{"compound": "monoclinic Mg2ZnCuSi4O12", "space_group": "C2/c", "method": "ML-DFT (r2SCAN)", "m*h,∥c [m₀]": 7.8}